an orthorhombic Nb2B3(010)/cubic ScPtSb(110) Schottky contact was studied in ML-r2SCAN+rVV10 with HSE06 band edges (remark: this method failed a lab check), where its electron barrier height equals 0.86 eV.